CeIrRh$_{2}$ (1 3 0) (#63) by ML-r²SCAN => surface energy γ 1.8 J m⁻²
amorphous Cu50Nb34Si16 oxide by ML-r2SCAN+rVV10 (remark: a learned potential made the glass) => formation energy -2.3 eV per atom
Ca$_{2}$Si$_{2}$O$_{5}$(OH)$_{2}$·H$_{2}$O (#43), interstitial H (H$_{i}$) diffusion, ion charge: 2, path: the easiest by ML-HSE06 on a learned potential's paths => activation energy for migration 0.3 eV
amorphous Ta10Se54Te36 by ML-r2SCAN with HSE06's shift (remark: a learned potential made the glass; this method failed a lab check) => predicted Tauc-plot optical bandgap 0.9 eV